Fe<sub>8</sub>Ru<sub>7</sub>SiO<sub>28</sub> [P1]; ML-hybrid DFT (HSE06); estimated E<sub>g</sub> 1.4 eV
amorphous Si7Ga9Te67S17; ML-hybrid DFT (HSE06) (remark: a learned potential made the glass); estimated bandgap without tail states 1.4 eV